Machine-learning estimates, not calculations

Calculations on Immm Nb3B4(001) on Pm-3m ScPt(110) with ML-predicted r²SCAN+rVV10 yield a work of separation (WoS) of 3.5 J m⁻².